Machine-learning estimates, not calculations

Calculations on a Nb<sub>3</sub>B<sub>2</sub>(110)/HoHg(111) junction with ML-estimated r2SCAN+rVV10 yield an ideal work of separation of 3.4 J/m^2. Calculations on a GdVO<sub>4</sub>(100)/Cu<sub>2</sub>HgSiSe<sub>4</sub>(110) junction with ML-estimated r2SCAN+rVV10 yield an ideal work of separation of 0.3 J/m^2. With ML-estimated r2SCAN+rVV10, we obtain for a Ta<sub>5</sub>Si<sub>3</sub>(101)/Ge<sub>2</sub>ON<sub>2</sub>(110) junction (remark: this method failed a lab check: work of separation) an ideal work of separation of 3.4 J/m^2. Calculations on an YbHg(111)/RbDyO<sub>2</sub>(0001) junction with ML-estimated r2SCAN+rVV10 (remark: this method failed a lab check: work of separation) yield an ideal work of separation of 0.5 J/m^2. Calculations on a Tm(10-11)/LuPd(110) junction with ML-estimated r2SCAN+rVV10 yield an ideal work of separation of 2.4 J/m^2. With ML-estimated r2SCAN+rVV10, we obtain for P3121 IrGe4(10-10) on P-3m1 CaI2(0001) (remark: this method failed a lab check: work of separation) an ideal work of separation of 0.3 J/m^2. Calculations on a SrHCl(001)/MgSiAs<sub>2</sub>(110) junction with ML-estimated r2SCAN+rVV10 yield an ideal work of separation of 0.3 J/m^2. Calculations on the V<sub>2</sub>C(111)–La(001) interface with ML-estimated r2SCAN+rVV10 (remark: this method has passed no lab check, and failed one on pairs that react) yield an ideal work of separation of 2.9 J/m^2. Calculations on a BP(111)B/BaPdS<sub>2</sub>(110) junction with ML-estimated r2SCAN+rVV10 yield an ideal work of separation of 0.7 J/m^2. Calculations on Fm-3m YH2(111) on R-3m RbLaS2(0001) with ML-estimated r2SCAN+rVV10 (remark: this method failed a lab check: work of separation) yield an ideal work of separation of 0.1 J/m^2. Calculations on a SnSe(100) [Pnma]/ThCu<sub>2</sub>P<sub>2</sub>(0001) junction with ML-estimated r2SCAN+rVV10 yield an ideal work of separation of 0.7 J/m^2. With ML-estimated r2SCAN+rVV10, we obtain for a PtIn<sub>2</sub>(110)/Hf<sub>2</sub>Si(001) junction an ideal work of separation of 3.1 J/m^2. With ML-estimated r2SCAN+rVV10, we obtain for a V<sub>2</sub>AlC(0001)/Sb(0001) junction an ideal work of separation of 2.1 J/m^2. With ML-estimated r2SCAN+rVV10, we obtain for an Au(111)/Sr<sub>3</sub>GaN<sub>3</sub>(0001) junction (remark: this method failed a lab check: work of separation) an ideal work of separation of 1.4 J/m^2. With ML-estimated r2SCAN+rVV10, we obtain for a Ti<sub>5</sub>Se<sub>4</sub>(110)/Al(111) junction an ideal work of separation of 1.1 J/m^2. With ML-estimated r2SCAN+rVV10, we obtain for Fm-3m Co2MnSi(110) on P4/mcc NbTe4(100) an ideal work of separation of 1.4 J/m^2. Calculations on a δ-NbN(100)/Sc<sub>2</sub>C(10-10) junction with ML-estimated r2SCAN+rVV10 yield an ideal work of separation of 2.8 J/m^2. Calculations on a ZrW<sub>2</sub>(111)/TbMg(100) junction with ML-estimated r2SCAN+rVV10 yield an ideal work of separation of 3.6 J/m^2. With ML-estimated r2SCAN+rVV10, we obtain for a Ca<sub>3</sub>PN(100)/LaVO<sub>4</sub>(010) junction an ideal work of separation of 1.1 J/m^2. With ML-estimated r2SCAN+rVV10, we obtain for Fm-3m HfC(100) on Pbcn CaNb2O6(010) (remark: this method failed a lab check: work of separation) an ideal work of separation of 1.3 J/m^2. Calculations on a CoPt(100)/RbI(110) junction with ML-estimated r2SCAN+rVV10 (remark: this method failed a lab check: work of separation) yield an ideal work of separation of 0.7 J/m^2. With ML-estimated r2SCAN+rVV10, we obtain for a Ti<sub>5</sub>Al<sub>2</sub>C<sub>3</sub>(0001)/PbSe(100) junction (remark: this method failed a lab check: work of separation) an ideal work of separation of 3 J/m^2. With ML-estimated r2SCAN+rVV10, we obtain for a Cu(111)/TaS<sub>3</sub>(10-2) junction an ideal work of separation of 1 J/m^2. With ML-estimated r2SCAN+rVV10, we obtain for a Cu<sub>15</sub>Si<sub>4</sub>(100)/HfRu(100) junction an ideal work of separation of 4 J/m^2.